crystal & symmetry & case & method & remark & result \\
\hline
Cu2CdGeTe2S2 & #5 & copper antisite on the cadmium site & an ML model of the study of a defect (r2SCAN, against HSE06's band edges) & further charges may be stable & defect's formation energy in mid-gap, under the growth that favours it 0.1 eV \\
ordered Mg0.75Hg0.25S & #31 & nitrogen substitutional on sulfur, in the growth that favours it most & ML-r2SCAN with HSE06 band edges & further charges may be stable & formation energy with Fermi level in mid gap 3.6 eV \\
Sr2GaGeN & #11 & boron substitutional on germanium, in the growth that favours it most & ML-r2SCAN with HSE06 band edges & further charges may be stable & formation energy with Fermi level in mid gap 3.7 eV \\
KGaThBr6 & #163 & potassium vacancy, in the growth that favours it most & ML-r2SCAN+rVV10 with HSE06 band edges & further charges may be stable & formation energy with Fermi level in mid gap 0.0 eV \\
Sm3Au3Bi4 & #220 & calcium substitutional on samarium, in the growth that favours it most & ML-r2SCAN+rVV10 with HSE06 band edges & further charges may be stable & formation energy with Fermi level in mid gap 0.2 eV \\
Ba2CaGe3P6O24 & #12 & boron substitutional on germanium, in the growth that favours it most & ML-r2SCAN with HSE06 band edges & further charges may be stable & formation energy with Fermi level in mid gap 0.8 eV \\
ZrI2 & #11 & antimony substitutional on iodine, in the growth that favours it most & ML-r2SCAN+rVV10 with HSE06 band edges & further charges may be stable & formation energy with Fermi level in mid gap 0.7 eV \\
TiSiO4 & #65 & oxygen self-interstitial & an ML model of the study of a defect (r2SCAN, against HSE06's band edges) & further charges may be stable & defect's formation energy in mid-gap, under the growth that favours it 4.4 eV \\